{"compound": "Ca4Sb6O19", "space_group": "Pc, monoclinic", "method": "ML-r2SCAN meta-GGA", "hole mass [m_e]": 8.9}